ML estimates for real and hypothetical materials (not simulated directly)

When BaMn(SO$_{4}$)$_{2}$ (space group #150) is calculated with ML-r2SCAN+U, the m$_{e}$* is 0.75 m_0.

When NaNbSeS (space group #65) is calculated with ML-hybrid DFT (HSE06), the estimated band gap is 0.86 eV.